MnCoSi (Pnma) by ML-GGA-PBEsol => intrinsic resistivity at 300 K 41.1 μΩ-cm
Au15Sn12In2As2 (gold tin indium arsenide) (R-3m, #166) by ML-r²SCAN => estimated energy band gap 0.00 eV